- P8H14N4S in P-1: ML-r²SCAN + spin-orbit coupling coefficient α of the linear-in-k spin splitting in the conduction band 0.000 eV Å
- triclinic ScPSe₄ in P-1: ML-r²SCAN + spin-orbit coupling coefficient α of the linear-in-k spin splitting in the conduction band 0.000 eV Å